Within ML-r²SCAN, a (311)-oriented surface of tetragonal Sc2Pt5SnB2 [P4/mbm] is found to have a surface formation energy of 1.24 J/m2.